Crystal  Functional  Remark  Work per unit area to separate the interface without relaxation [J/m2]
interface between Co3Sc and a-HfO2  ML-r2SCAN meta-GGA  a learned potential made the glass  3.36
interface between CrMn and a-HfO2, with 2 O/nm² at the interface  ML-r2SCAN meta-GGA  a learned potential made the glass  3.04
interface between Bi3Fe and a-SiO2  ML-r2SCAN meta-GGA  a learned potential made the glass  0.04
interface between RhSr and a-ZrO2  ML-r2SCAN meta-GGA  a learned potential made the glass  2.57
interface between TcLa and a-SiO2  ML-r2SCAN meta-GGA  a learned potential made the glass  2.08
interface between crystalline MoPtC2 and a-HfSiO4, with 2 O/nm² at the interface  ML-r2SCAN meta-GGA  a learned potential made the glass  1.49
interface between PtCr and a-Al2O3  ML-r2SCAN meta-GGA  a learned potential made the glass  1.94
crystalline TaV on amorphous HfO2  ML-r2SCAN meta-GGA  a learned potential made the glass  3.63
interface between Rh and a-Al2O3, with 4.5 O/nm² at the interface  ML-r2SCAN meta-GGA  a learned potential made the glass  1.65
interface between crystalline TaMg and a-Al2O3, with 4.5 O/nm² at the interface  ML-r2SCAN meta-GGA  a learned potential made the glass  2.65
W3Al on amorphous SiO2  ML-r2SCAN meta-GGA  a learned potential made the glass  1.24
interface between Zr3Ni and a-SiO2  ML-r2SCAN meta-GGA  a learned potential made the glass  2.88
Zr3Co on amorphous ZrO2  ML-r2SCAN meta-GGA  a learned potential made the glass  3.92
interface between MgPt and a-HfO2  ML-r2SCAN meta-GGA  a learned potential made the glass  2.31
interface between largely disordered Zr and a-Al2O3  ML-r2SCAN meta-GGA  a learned potential made the glass  4.06
interface between Ta3Sn and a-HfSiO4  ML-r2SCAN meta-GGA  a learned potential made the glass  0.68
interface between SrBa3 and a-Al2O3  ML-r2SCAN meta-GGA  a learned potential made the glass  2.48
interface between largely disordered Ag3Sc and a-HfO2  ML-r2SCAN meta-GGA  a learned potential made the glass  2.80
interface between Hf3Lu and a-Al2O3  ML-r2SCAN meta-GGA  a learned potential made the glass  3.86
interface between crystalline CrTi and a-Al2O3, with 4.5 O/nm² at the interface  ML-r2SCAN meta-GGA  a learned potential made the glass  3.01
interface between CoCr and a-Al2O3  ML-r2SCAN meta-GGA  a learned potential made the glass  1.97
interface between crystalline WZrC2 and a-Al2O3  ML-r2SCAN meta-GGA  a learned potential made the glass  1.44
interface between Al3Sn and a-HfO2  ML-r2SCAN meta-GGA  a learned potential made the glass  1.76
interface between largely disordered IrMg and a-Al2O3, with 2 O/nm² at the interface  ML-r2SCAN meta-GGA  a learned potential made the glass  3.58